These calculated values have been blurred a little, so none is exact

formula & case & theory & trap level E$_t$ − E$_v$ (3-/4-) [eV] \\
\hline
m-hafnium dioxide & O self-interstitial paired with a Ti-on-Hf substitution & approximate HSE06 & 5.54 \\